F-43m ZnSe(100) on Pnma BaZrO3(010), fit 3
functional: ML-r2SCAN+rVV10 with HSE06 band edges
valence band offset Ev(ZnSe) − Ev(BaZrO3): 1.4 eV

triclinic HfZrO4 (001) [baddeleyite (001)]/RbH (100) junction
functional: ML-r2SCAN+rVV10 with HSE06 band edges
valence band offset Ev(HfZrO4) − Ev(RbH): -1.4 eV

Zn2PN3 (100)/ZnO (11-20) junction, lattice match 2
functional: ML-r2SCAN+rVV10 with HSE06 band edges
valence band offset Ev(Zn2PN3) − Ev(ZnO): 0.5 eV

SnO2 (110)/LaFeO3 (001) junction, lattice match 2
functional: ML-r2SCAN+rVV10 with HSE06 band edges
valence band offset Ev(SnO2) − Ev(LaFeO3): -0.7 eV

monoclinic HfO2 (10-1)/SrAl2P2 (0001) (P6_3/mmc) junction, lattice match 2
functional: ML-r2SCAN+rVV10 with HSE06 band edges
valence band offset Ev(HfO2) − Ev(SrAl2P2): -4.0 eV

rhombohedral MoS2 (0001)/BaAu2O4 (112) junction
functional: ML-r2SCAN+rVV10 with HSE06 band edges
valence band offset Ev(MoS2) − Ev(BaAu2O4): 1.1 eV

Bi2GeO5 (110)/tetragonal GeO2 (100) junction
functional: ML-r2SCAN+rVV10 with HSE06 band edges
valence band offset Ev(Bi2GeO5) − Ev(GeO2): 2.2 eV

BaSnO3 (110)/BaSnO3 (100) junction
functional: ML-r2SCAN+rVV10 with HSE06 band edges
valence band offset Ev(film) − Ev(substrate): -0.2 eV

cubic CdS (110)/CuGaSe2 (110) junction, lattice match 2
functional: ML-r2SCAN+rVV10 with HSE06 band edges
valence band offset Ev(CdS) − Ev(CuGaSe2): -1.2 eV

MgCl2 (0001)/cubic CuI (110) junction
functional: ML-r2SCAN+rVV10 with HSE06 band edges
valence band offset Ev(MgCl2) − Ev(CuI): -3.4 eV

Sr2ZnN2 (001)/GaAs (110) junction
functional: ML-r2SCAN+rVV10 with HSE06 band edges
valence band offset Ev(Sr2ZnN2) − Ev(GaAs): 0.8 eV

Sn2S3 (001)/hexagonal BN (0001) junction
functional: ML-r2SCAN+rVV10 with HSE06 band edges
valence band offset Ev(Sn2S3) − Ev(BN): 1.2 eV

P-43m Cu3NbS4(100) on Pnna GeAsSe(001), fit 2
functional: ML-r2SCAN+rVV10 with HSE06 band edges
valence band offset Ev(Cu3NbS4) − Ev(GeAsSe): 0.7 eV

CuBSe2 (101)/BaSnO3 (110) junction, lattice match 4
functional: ML-r2SCAN+rVV10 with HSE06 band edges
valence band offset Ev(CuBSe2) − Ev(BaSnO3): 2.5 eV

InS (101)/ZnSiN2 (100) junction
functional: ML-r2SCAN+rVV10 with HSE06 band edges
valence band offset Ev(InS) − Ev(ZnSiN2): 1.1 eV

CdSiAs2 (101)/AlSb (110) junction
functional: ML-r2SCAN+rVV10 with HSE06 band edges
valence band offset Ev(CdSiAs2) − Ev(AlSb): -0.1 eV

MoO3 (100)/NaF (100) junction
functional: ML-r2SCAN+rVV10 with HSE06 band edges
valence band offset Ev(MoO3) − Ev(NaF): -1.0 eV

BeTe (110)/CoAl2O4 (110) junction
functional: ML-r2SCAN+rVV10 with HSE06 band edges
valence band offset Ev(BeTe) − Ev(CoAl2O4): 2.3 eV

BaS (100)/Zn2SnO4 (010) [spinel (110)] junction
functional: ML-r2SCAN+rVV10 with HSE06 band edges
valence band offset Ev(BaS) − Ev(Zn2SnO4): 0.9 eV

CaMg2Sb2 (0001)/Ca2Si (001) junction
functional: ML-r2SCAN+rVV10 with HSE06 band edges
valence band offset Ev(CaMg2Sb2) − Ev(Ca2Si): -0.5 eV

cubic BN (110)/Mg3P2 (110) junction
functional: ML-r2SCAN+rVV10 with HSE06 band edges
valence band offset Ev(BN) − Ev(Mg3P2): -1.6 eV

trigonal La2O3 (0001)/GdGaO3 (100) junction
functional: ML-r2SCAN+rVV10 with HSE06 band edges
remark: 4f levels left out
valence band offset Ev(La2O3) − Ev(GdGaO3): 0.8 eV

AlInN2 (100) [wurtzite (11-20)]/SrIn2P2 (0001) junction
functional: ML-r2SCAN+rVV10 with HSE06 band edges
valence band offset Ev(AlInN2) − Ev(SrIn2P2): -1.6 eV

ZnGa2Te4 (100)/PbS (100) junction
functional: ML-r2SCAN+rVV10 with HSE06 band edges
valence band offset Ev(ZnGa2Te4) − Ev(PbS): -1.3 eV

Fm-3m KF(100) on P63mc AlN(11-20)
functional: ML-r2SCAN+rVV10 with HSE06 band edges
valence band offset Ev(KF) − Ev(AlN): -4.6 eV

Ca3PN (100)/BAs (111)B junction
functional: ML-r2SCAN+rVV10 with HSE06 band edges
valence band offset Ev(Ca3PN) − Ev(BAs): -0.4 eV

CdTe (110)/CaS (100) junction
functional: ML-r2SCAN+rVV10 with HSE06 band edges
valence band offset Ev(CdTe) − Ev(CaS): 0.8 eV

Y2Ge2O7 (100)/TiO2 (110) (P4_2/mnm) junction, lattice match 2
functional: ML-r2SCAN+rVV10 with HSE06 band edges
valence band offset Ev(Y2Ge2O7) − Ev(TiO2): -1.2 eV

I-42d AgInSe2(110) on Fm-3m BaS(100)
functional: ML-r2SCAN+rVV10 with HSE06 band edges
valence band offset Ev(AgInSe2) − Ev(BaS): 0.9 eV

SrH2 (001)/VFeSb (110) junction
functional: ML-r2SCAN+rVV10 with HSE06 band edges
valence band offset Ev(SrH2) − Ev(VFeSb): -2.1 eV

P-3m1 BaMg2Bi2(0001) on F-43m CuCl(110)
functional: ML-r2SCAN+rVV10 with HSE06 band edges
valence band offset Ev(BaMg2Bi2) − Ev(CuCl): 1.4 eV

C2/m SrBi2O4(100) on Pnma Ca3AsN(100)
functional: ML-r2SCAN+rVV10 with HSE06 band edges
valence band offset Ev(SrBi2O4) − Ev(Ca3AsN): -2.8 eV